Approximate values: calculated results with some random noise added.

The approximate DFT (r2SCAN) result for the E(3+/+) - E_VBM of V_As in zincblende AlAs is -0.53 eV.
For the (Ti_Ga + Li_Ga) complex in monoclinic Ga2O3, the acceptor ionization energy (0/−) at the approximate PBE0 level of theory is about 1.62 eV.
Using approximate DFT (r2SCAN), we find that the dopant energy in bulk In0.25Ga0.75N relative to bulk GaN for Zn substituting for Ga or In at the In0.25Ga0.75N/GaN(0001) interface (impurity sheet density 2.85×10¹⁴ cm⁻²) is about -0.25 eV.
Property: migration energy (Em) for three-dimensional transport; system: Na migration by the interstitial mechanism in ZnSe (F-43m, zinc-blende, charge +1); approximate DFT (r2SCAN) value: 0.60 eV.
System: substitutional Al on Ge or Si sites at the Si0.5Ge0.5/Si(110) interface (impurity sheet density 1.19×10¹⁴ cm⁻²) (remark: the alloy is an ordered stand-in); functional: approximate DFT (r2SCAN); E(impurity in Si0.5Ge0.5) − E(impurity in Si): -0.32 eV.
Evaluating the migration energy (Em) for three-dimensional transport for nickel hopping between interstitial positions in MgO (No. 225, rock-salt, neutral charge state) with approximate hybrid DFT (HSE06) gives 0.49 eV.
In approximate DFT (r2SCAN), the minimum energy found with respect to the nearest pair for charge -1 and defect–defect distance 4.01 Å associated with In on Ge's site next to Si on Ge's site in diamond-cubic Ge (Fd-3m) is -0.13 eV.
According to approximate DFT (r2SCAN), the interface segregation energy with respect to a bulk-like site in AlAs for Mg substituting for Al or Ga at the AlAs/GaAs(001) interface (impurity sheet density 1.56×10¹⁴ cm⁻²) equals about -0.11 eV.
Q: What is the approximate DFT (r2SCAN) migration barrier ΔEm in all three dimensions (upper limit) for Hf migration by the interstitial mechanism in ZrO2 (P21/c, monoclinic, charge +2)? A: 2.62 eV.
The approximate hybrid DFT (HSE06) E_bind for neutral defects (positive if bound) for the (Ca_Ga + Al_Ga) complex in wurtzite GaN (No. 186) is about 0.17 eV.
In approximate hybrid DFT (HSE06), the E_bind for neutral defects (positive if bound) associated with the (Sn_Si + P_Si) complex in low quartz (SiO2) is 1.85 eV.
For reference, the approximate DFT (r2SCAN) migration energy (Em) for three-dimensional transport for Pt migration by the vacancy mechanism in Al (Fm-3m, fcc, on Al's site, paired with a vacancy of Al) is about 1.0 eV.
